Estimates, from a fitted model

# ML-estimated bandgap [eV]; ML-estimated shear modulus G [GPa]; ML-estimated highest phonon frequency [cm⁻¹]; ML-estimated polycrystalline bulk modulus [gigapascals]
Tb0.1Lu1.9MnCoO6 1.44 78 650 193
Pb0.8Eu0.2Se 0.56 26.1 89 51
Cs2.7NaK0.3S8Mo2 2.21 7.3 520 15.2
Ho₃AgGeSe₇ 1.85 28.7 260 62
RbCuBr₃ 1.73 7.0 210 15.2
Ba₂.₄Ca₀.₆IrN₆ 0.97 33.4 1300 75
Cu₂SiO₄ 2.60 54 950 96
RbTe₄AgSnHg 0.66 10.0 190 20.4